Estimates, from a fitted model

For each compound: ML-estimated bandgap [eV]; ML-estimated thermal conductivity κ [W/(m K)]; ML-estimated melting temperature [K]; ML-estimated enthalpy of formation [eV/atom]; ML-estimated atomic volume [Å³/atom]
K₃Lu₃In₂CdS₁₀: 2.93 1.2 1415 -1.6 25.3
Cs2AgBiBr5.89I0.11: 2.16 0.34 817 -1.3 36.4
B2CsCu3Se5: 2.46 0.9 1012 -0.42 22.4
Ni0.2Pd0.8S2: 0.50 16 997 -0.30 18.19
CuHgGaSe₃: 0.96 1.0 1107 -0.45 23.7
Cd₀.₉₄Sr₀.₀₆O: 2.66 4.1 1591 -1.4 13.47
In₃AgSb₂Se₂: 0.34 1.6 985 -0.30 30.5
K4Ga2HgI4Br8: 2.67 0.33 617 -1.3 36.2
ScTa₂TlAg₂S₈: 1.28 0.72 1312 -1.0 21.4
NaAs: 1.11 1.4 859 -0.40 24.3
P₃PdS₂: 1.18 8 976 -0.38 18.93
ZnGa₂GeS₆: 3.16 2.1 1248 -0.9 21.5
CsPrTe₂: 2.29 1.2 1543 -1.6 41.2
Na0.8Fe1.552Pd0.048Se2: 0.74 2.1 1039 -0.63 21.8
tetragonal TlAgS₂ (I-4m2): 1.25 1.1 876 -0.19 24.9
SrLaBS₄: 3.28 1.2 1471 -1.8 22.4
Sr₃AsS₄Cl: 2.82 1.0 1368 -1.8 25.8
Ba₅Sn₂Te₄O₁₅: 3.37 1.1 1466 -2.2 16.96
Hg4CdGaAlTe8: 0.91 0.57 957 -0.34 31.8
RbIn0.85Tm0.15Te3O8: 3.80 1.1 1101 -1.5 17.28
MgGaAsSe: 2.21 7.2 1494 -0.9 24.1
P2Pt2O: 0.98 14 1307 -0.8 15.67
Fe₀.₁Mn₀.₉S: 2.40 2.6 1589 -0.9 19.42
Tb2EuS4: 1.71 1.5 1905 -2.4 23.2
NaAg₂PSe₄: 2.18 0.40 862 -0.40 24.3
NdPd₀.₉Ni₀.₁Bi: 0.09 1.6 1524 -1.0 25.2
Sc0.9Ho0.1Cu3Se3: 0.57 1.0 1334 -0.8 18.70
Cs2KVCl6: 2.55 0.78 915 -2.1 30.0
CsYbHgS₃: 2.46 0.9 1303 -1.4 27.6
MgSb2MoO7: 3.40 1.8 1053 -2.0 14.82
Cs₂AgLaCl₄I₂: 4.26 0.33 906 -2.0 36.5
trigonal BiISe₀.₁Te₀.₉ (P3m1): 0.47 0.63 797 -0.29 36.8